Values estimated by a neural network for real and hypothetical materials:

When InCl2·10H2O (space group C2/m) is calculated with ML-r²SCAN+rVV10, the mean electron mass is 0.7 m_e.
We ran ML-r²SCAN+rVV10 on Ca2Ga2Se5 (space group P-3m1) and found that its mean electron mass is 0.15 m_e.
When ordered ZnTe0.5S0.5 (space group Cm) is calculated with ML-r²SCAN+rVV10, the mean electron mass is 0.17 m_e.
We ran ML-DFT (r2SCAN) on Sr3Sn6Bi4B12Se33 (space group Pmn21) and found that its mean electron mass is 0.8 m_e.
We ran ML-r²SCAN+rVV10 on BaPdSc2O6 (space group P63/mcm) and found that its mean electron mass is 5 m_e.
We ran ML-r²SCAN+rVV10 on Ca(AlF4)2 (space group R-3) and found that its mean electron mass is 0.6 m_e.
When Sr2CaAlO4F (space group Fmmm) is calculated with ML-DFT (r2SCAN), the mean electron mass is 0.5 m_e.
We ran ML-DFT (r2SCAN) on Na2SF2 (space group Pnma) and found that its mean electron mass is 1.1 m_e.
We ran ML-r²SCAN+U on FGaSe2O6 (space group C2/c) and found that its mean electron mass is 1.4 m_e.
When C12H11HgI2N3O2 (space group P-1) is calculated with ML-r²SCAN+rVV10, the mean electron mass is 4 m_e.
We ran ML-r²SCAN+U on SrNi2F6 (space group C2/m) and found that its mean electron mass is 14 m_e.
When Mg4Zn4TeS7 (space group F-43m) is calculated with ML-DFT (r2SCAN), the mean electron mass is 0.23 m_e.
When Ca7BeMo8O32 (space group P1) is calculated with ML-DFT (r2SCAN), the mean electron mass is 8 m_e.
When Sn2Bi2Se7 (space group C2/m) is calculated with ML-DFT (r2SCAN), the mean electron mass is 0.3 m_e.
When Mn2TeS6 (space group C2/m) is calculated with ML-r²SCAN+rVV10, the mean electron mass is 1.0 m_e.
When Si13H14OS (space group P-1) is calculated with ML-r²SCAN+rVV10, the mean electron mass is 1.7 m_e.
When Li5H4F (space group R-3m) is calculated with ML-DFT (r2SCAN), the mean electron mass is 0.6 m_e.
When LaPO3 (space group P21/m) is calculated with ML-DFT (r2SCAN), the mean electron mass is 2.1 m_e.
We ran ML-r²SCAN+rVV10 on Ge6H8Cl2CuN2 (space group C2/m) and found that its mean electron mass is 1.3 m_e.
We ran ML-DFT (r2SCAN) on Sr2CaMoO6 (space group Fm-3m) and found that its mean electron mass is 1.0 m_e.
We ran ML-r²SCAN+rVV10 on C17H13AgClN3S (space group P-1) and found that its mean electron mass is 6 m_e.
We ran ML-DFT (r2SCAN) on Sc4NiS7 (space group C2/m) and found that its mean electron mass is 0.9 m_e.
When Na2MnU2S6 (space group C2/m) is calculated with ML-DFT (r2SCAN), the mean electron mass is 5 m_e.
We ran ML-r²SCAN+rVV10 on Sn3GeSe4 (space group Pmn21) and found that its mean electron mass is 0.28 m_e.